Surrogate-model predictions

## Ti$_2$O(01$\bar{1}$1)/YAg(110) stack
estimated r²SCAN+rVV10 results
work of separation: 2.2 J/m²

## CoGa$_3$(111)/hexagonal BN(0001) stack
estimated r²SCAN+rVV10 results
remark: this method failed a lab check: work of separation
work of separation: 0.4 J/m²

## Fm-3m ZrN(100) on Fm-3m CdF2(110)
estimated r²SCAN+rVV10 results
remark: this method failed a lab check: work of separation
work of separation: 2.2 J/m²

## Sr(111) on top of TaB(111)
estimated r²SCAN+rVV10 results
remark: this method has passed no lab check, and failed one on pairs that react
work of separation: 2.1 J/m²

## LaRh(010)/Pt$_2$Si(101) stack
estimated r²SCAN+rVV10 results
work of separation: 2.5 J/m²

## BaMoO$_4$(001)/Cu$_2$ZnSnSe$_4$(100) stack
estimated r²SCAN+rVV10 results
work of separation: 0.3 J/m²

## Nb$_5$N$_6$(0001)/NiCl$_2$(0001) stack
estimated r²SCAN+rVV10 results
remark: this method failed a lab check: work of separation
work of separation: 0.8 J/m²

## SnSe$_2$(0001)/Li$_2$O(111) stack
estimated r²SCAN+rVV10 results
work of separation: 0.3 J/m²